ML-r2SCAN predicts that Hf2Pd4Ga3 [R-3] has a spectral width of the hyperbolic regime of 0.000 eV.

ML-r2SCAN gives orthorhombic Pr2GaAu [Amm2, #38] a spectral width of the hyperbolic regime of 0.000 eV.

ML-r2SCAN+rVV10 gives La2Ni2Te [P63/mmc] a spectral width of the hyperbolic regime of 0.000 eV.

ML-r2SCAN+rVV10 predicts that rhombohedral BaSn2P2 [R-3m, #166] has a spectral width of the hyperbolic regime of 0.000 eV.

ML-r2SCAN gives monoclinic BaSc5Al5MoIr6 [C2, #5] a spectral width of the hyperbolic regime of 0.000 eV.

ML-r2SCAN gives orthorhombic Nb3Ge5 [Cmmm, #65] a spectral width of the hyperbolic regime of 0.000 eV.

ML-r2SCAN gives ZrNb2Al2 [P4/mbm] a spectral width of the hyperbolic regime of 0.000 eV.

ML-r2SCAN gives TiTaSn4 [I4/mcm] a spectral width of the hyperbolic regime of 0.000 eV.

ML-r2SCAN gives orthorhombic ordered Ba0.5Sr0.5Al5 [Pmmm, #47] a spectral width of the hyperbolic regime of 0.000 eV.

ML-r2SCAN gives monoclinic Ni2Pd3 [P2, #3] a spectral width of the hyperbolic regime of 0.000 eV.

ML-r2SCAN predicts that Sc4AlN2O [R-3m] has a spectral width of the hyperbolic regime of 0.000 eV.

ML-r2SCAN predicts that orthorhombic Cs3Ag7 [Cmmm, #65] has a spectral width of the hyperbolic regime of 0.124 eV.

ML-r2SCAN gives NiPt3B2 [Pmc21] a spectral width of the hyperbolic regime of 0.000 eV.

ML-r2SCAN predicts that tetragonal Cu6Pd [P4mm, #99] has a spectral width of the hyperbolic regime of 0.000 eV.

ML-r2SCAN predicts that tetragonal YPd14In [P4/mmm, #123] has a spectral width of the hyperbolic regime of 0.000 eV.

ML-r2SCAN predicts that ZrSc5BIr [I4/m] has a spectral width of the hyperbolic regime of 0.000 eV.